Machine-learning estimates, not calculations

[ML-estimated r2SCAN] ZnO (space group P63mc), vacancy-mediated Lu diffusion, wurtzite, on Zn's site, paired with a vacancy of Zn, charge -1: migration energy = 1.34 eV
[ML-estimated r2SCAN] HfZrO4 (space group Pc), Cr_i(+3), ordered ferroelectric: kinetic barrier to long-range diffusion = 2.65 eV
[surrogate r2SCAN] TaN, vacancy-assisted Ca on Ta sites (with V_Ta), WC-type: migration enthalpy = 3.83 eV
[surrogate r2SCAN] Si (space group Fd-3m), Zr_Si + V_Si complex in charge state +1, diamond-cubic: hopping barrier for long-range diffusion = 2.28 eV
[ML-estimated r2SCAN] NiSi2 (space group Fm-3m), Mo on Si moving with a neighbouring V_Si, fluorite-type: migration barrier = 1.92 eV
[ML-estimated r2SCAN] Sc2O3 (space group Ia-3), mobile interstitial Mo, q = +2, bixbyite: diffusion barrier = 2.1 eV
[ML-estimated r2SCAN] Al2O3, interstitially diffusing Cr [+1], corundum: migration enthalpy = 3.11 eV
[surrogate r2SCAN] BeO (space group P63mc), interstitial Ge diffusion, wurtzite, charge +4: kinetic barrier to long-range diffusion = 2.58 eV